Estimated by a model fitted to DFT

At the estimated r²SCAN+rVV10 level, Cu$_{2}$CdSnTe$_{4}$(101) [I$\bar{4}$2m]/SnO$_{2}$(110) [P4$_{2}$/mnm] shows a work of separation (WoS) of 1.1 J/m^2.